Surrogate-model predictions

Calculations on orthorhombic BaH2(100) with an orthorhombic Sb2Se3(101) overlayer with ML-r2SCAN+rVV10 yield a work of separation of 0.5 J/m².

With ML-r2SCAN+rVV10, we obtain for hexagonal Nd(0001) with a cubic Pd3Sn(111) overlayer a work of separation of 3 J/m².

With ML-r2SCAN+rVV10, we obtain for R-3m B(10-11) on R-3m GeSb2Te4(0001) a work of separation of 1.84 J/m².

Calculations on P63/mmc Tb(0001) on Pnma Nb2C(100) with ML-r2SCAN+rVV10 yield a work of separation of 3.72 J/m².